Values estimated by a neural network for materials that may not exist (not simulated directly)

We ran ML-RPBE on the TiVCu2(221) surface (Cmcm, #63) and found that its adsorption energy of H by RPBE is -0.80 eV.

When Zr2Ti12Zn4Cu2Bi3Mo3 (C2/m, #12) is calculated with ML-DFT (r2SCAN), the plasma frequency is 1.73 eV.

We ran ML-r2SCAN+rVV10 on amorphous Zr62Ge38 oxide (remark: a learned potential made the glass) and found that its formation energy is -2.92 eV/atom.

We ran ML-DFT (r2SCAN) on the DyTaS4(11-1) surface (P2/c, #13) (from the bulk band edges) (remark: 4f levels left out) and found that its ionization potential is 6.40 eV.

We ran ML-DFT (r2SCAN) on In3Ga3FeRh9 (Cm, #8) and found that its predicted band gap is 0.00 eV.

When lanthanum tellurium tantalum oxide glass (Te/(La+Te+Ta) = 0.32, Ta/(La+Te+Ta) = 0.27) is calculated with an ML model of a learned potential, the density is 5.98 g/cm³.

We ran ML-DFT (r2SCAN) on the UCrRh3S7(112) surface (P4_122, #91) and found that its adsorption energy of H2O by r2SCAN is -1.08 eV.

We ran ML-r2SCAN+rVV10 on P-3m1 SnSe2(0001) on Pnma Ca2SiO4(010) (remark: this method failed a lab check) and found that its work of separation is 0.36 J/m².

We ran ML-DFT (r2SCAN) on CaZn4InAlO8 (Pm) and found that its bulk modulus is 141 GPa.

We ran ML-r2SCAN+rVV10 on La3AcS6 (R-3, #148) and found that its energy of formation is -2.46 eV per atom.

When MgSn(PO4)2 (I4/m, #87) is calculated with ML-r2SCAN+U, the bulk modulus is 101 GPa.

We ran ML-HSE06+SOC on the Hg0.1875Mg0.8125Se0.1875Te0.8125–CdTe heterointerface, coherently strained to (110)-oriented CdTe (remark: this method failed a lab check) and found that its electron barrier from the first layer into the second is -0.13 eV.

We ran ML-r2SCAN+rVV10 on AuSn4(010) [Ccce]/BaGeF6(01-12) [R-3m] (remark: this method failed a lab check) and found that its work of separation is 0.25 J/m².

When Cs2TiF5 (Pmmm) is calculated with ML-r2SCAN+U+rVV10, the predicted band gap is 2.09 eV.

We ran ML-hybrid DFT (HSE06) on the Ca5Cd3O8(0001) surface (R-3m, #166) (from the bulk band edges) and found that its ionization potential is 5.65 eV.

We ran ML-DFT (r2SCAN) on silicon tantalum aluminum oxide glass (Ta/(Si+Ta+Al) = 0.26, Al/(Si+Ta+Al) = 0.05) (remark: a learned potential made the glass) and found that its formation energy is -2.94 eV/atom.